These calculated values have been blurred a little, so none is exact.

The approximate r2SCAN+rVV10 with HSE06 band edges result for the VBM of the film relative to the substrate of the orthorhombic GeAsSe(001)/tetragonal copper zinc germanium sulfide (001) heterointerface is about -0.9 eV.
With approximate r²SCAN, the (0 0 1) in-plane migration barrier for C_i diffusion in wurtzite zinc oxide (q=+2) is about 0.84 eV.
The approximate r2SCAN+rVV10 with HSE06 band edges data give the CBM of the film relative to the substrate for the tetragonal neodymium oxytelluride (103)/β-PbF2(110) heterointerface (remark: 4f levels left out) as 0.3 eV.
We consider Se replacing As at the interface between In0.25Ga0.75As and the GaAs(001) substrate (1.56×10¹⁴/cm²), for which the approximate HSE energy change on moving the impurity from the main interface site to the As site in the bulk of In0.25Ga0.75As is about -0.04 eV.
The predicted (4+/3+) thermodynamic transition level above the valence band edge for N on the O site complexed with Sc on the Hf site in monoclinic hafnium oxide (remark: N_O–Sc_Hf(+4) has rearranged away from the named sites; N_O–Sc_Hf(+3) has rearranged away from the named sites), using approximate PBE0, is about 1.11 eV.
Estimated minimum segregation energy for the Ni impurity in Mo at T = 550 K (approximate r²SCAN): -1.86 eV.
The approximate r2SCAN+rVV10 with HSE06 band edges data give the VBM of the bottom layer relative to the top layer for a CaFI/zirconium nitride iodide heterobilayer (remark: this method failed a lab check: barrier for holes) as about 1.1 eV.
As for vanadium (V, which isn't a vacancy) on Si's site next to a vacancy of Si in 4H-SiC (P63mc) (remark: vanadium_Si–v_Si(-4) may not be converged; vanadium_Si–v_Si can rearrange into a lower defect), the (3-/4-) thermodynamic transition level below the conduction band edge with approximate HSE comes out at 0.22 eV.
The highest TS energy among impurity hops that approximate r²SCAN assigns to Ti-vacancy-assisted migration of Ti-site Ni in hcp titanium is 1.08 eV.
With approximate r²SCAN, the migration barrier in all three dimensions for C-vacancy-assisted migration of C-site O in diamond-cubic carbon (q=-1, unpaired electrons: 3) (remark: The lowest form's or the saddle's largest moves, in the smaller cell and then in HSE06, add up to over 0.8 Å, so HSE06's value is less sure; If the spin changes on the way, to 1 unpaired electrons, the barrier in r2SCAN could be as low as 4.81 eV; If the spin changes on the way, to 1 unpaired electrons, the barrier in HSE06 could be as low as 5.16 eV) is 4.83 eV.
We report the approximate r2SCAN+rVV10 with HSE06 band edges VBM of the bottom layer relative to the top layer for a germanium monohydride/antimonene heterobilayer (remark: this method failed a lab check: barrier for holes) as 0.5 eV.
Q: What is the approximate r²SCAN migration barrier in all three dimensions for Mn_i diffusion in zinc-blende gallium arsenide (q=+1, unpaired electrons: 4)? A: about 0.98 eV.
Method: approximate HSE; property: binding energy of the complex for (C_Si–C_Si)⁺ from C_Si⁰ + C_Si⁺ (positive = bound); structure: C on Si's site next to C on Si's site in beta-Si3N4 (P63/m); value: about 0.79 eV.
